Approximate values: calculated results with some random noise added.

This section concerns vacancy-assisted diffusion of substitutional niobium on silver sites in Ag (silver) (Fm-3m, fcc), whose binding energy of the solute-vacancy pair (positive when bound) in approximate r²SCAN is 0.03 eV.
For diffusion of interstitial hafnium in Al2O3 (alumina) (R-3c, corundum, q=+4) (remark: 1 of the search's elastic bands or relaxations gave no result, which could hide a lower path), we find the approximate HSE06 3D migration energy barrier Em to be 4.61 eV.
Our approximate r²SCAN estimate of the interstitial energy in the Si0.5Ge0.5 interior with respect to the main interface site for nitrogen occupying Ge or Si lattice sites at the interface of Si0.5Ge0.5 on (111)-oriented silicon (sheet concentration of 1.95×10¹⁴ atoms/cm²) (remark: another sort of site lies lower; the alloy is an ordered stand-in) is about -0.25 eV.
Property: segregation energy from bulk Ge; system: the Ge/Si(111) heterostructure with an interfacial Ge or Si atom replaced by Ga (sheet concentration of 1.95×10¹⁴ atoms/cm²); approximate HSE06 value: about 0.07 eV.
With exchange and correlation described by approximate r²SCAN, the segregation energy per point defect for a Σ5(310) grain boundary in W with Cl in hole 1 and S for its roomy atom, in a 2-fold cell is -2.8 eV.
Within approximate PBE0, the (3+/2+) CTL above the VBM for an yttrium-site vacancy adjacent to an oxygen-site vacancy in bixbyite yttrium oxide (remark: the host may rearrange around v_O–v_Y(+3); the host may rearrange around v_O–v_Y(+2)) comes to about 0.76 eV.
If approximate r2SCAN+rVV10 with HSE06 band edges is used for a film of I4/mmm Rb2HgO2(101) on Cmc2_1 K2Se3(110), the resulting conduction band offset (Rb2HgO2 relative to K2Se3) is 1.66 eV.
The value we adopt for the approximate HSE06 Em along [0 0 1] of vacancy-assisted diffusion of substitutional tantalum on hafnium sites in HfO2 (hafnium oxide) (P2_1/c, monoclinic, q=-3) is 2.9 eV.
At the approximate HSE06 level, the segregation energy E_seg from the Al0.5Ga0.5As interior for Sb_As at the Al0.5Ga0.5As/GaAs(001) interface (sheet concentration of 1.56×10¹⁴ atoms/cm²) is -0.2 eV.
Based on approximate HSE06, the metastable (2+/+) CTL below the CBM for a tellurium-site vacancy adjacent to a cadmium-site vacancy in sphalerite-type cadmium telluride is estimated at about 1.27 eV.
We consider Mg in place of Al, Ga or In at the interface of In0.5Al0.5P on In0.5Ga0.5P(001) (1.55×10¹⁴ per cm²), for which the approximate r²SCAN segregation energy E_seg from the In0.5Al0.5P interior is -0.15 eV.
Within the approximate r2SCAN+rVV10 approximation, the unrelaxed work of separation W_sep for Rh(110)/1L PbI2 (remark: the sheet didn't stay whole) takes the value about 1.4 J/m2.
For crystalline Nb3HfC4 on a-HfO2, with 4.5 O/nm² at the interface (remark: a learned potential made the glass), the unrelaxed work of separation expected from approximate r²SCAN is about 3.1 J/m2.
Approximate r2SCAN (VASP, unrelaxed) predicts the segregation energy relative to the bulk for the Ga_Ge substitutional defect with 1 Ti, 4 Ge and 1 Si neighbours in the a-Ti0.50(Si,Ge)0.50 contact layer on Si0.5Ge0.5 (site 6 of sample 11) to be -0.34 eV.
The short answer is that the approximate HSE06 (-/3-) CTL below the CBM for Ta on Hf's site in HfO2 (Pca21) (remark: some electrons of Ta_Hf(-3) may be the host's own) is 0.7 eV.
Density functional theory with approximate HSE06 puts the pair binding energy (positive if bound) for neutral pair from neutral constituents for a substitutional zirconium impurity at the aluminum site adjacent to a substitutional scandium impurity at the aluminum site in wurtzite aluminum nitride at 0.48 eV.
For the Ge/Si(110) heterostructure with an interfacial Ge or Si atom replaced by Al (sheet concentration of 1.59×10¹⁴ atoms/cm²), the approximate r²SCAN segregation energy from bulk Si is -0.6 eV.
Approximate r²SCAN | vacancy-assisted diffusion of substitutional gallium on tungsten sites in W (tungsten) (Im-3m, bcc) | diffusion activation energy Q | about 5.58 eV
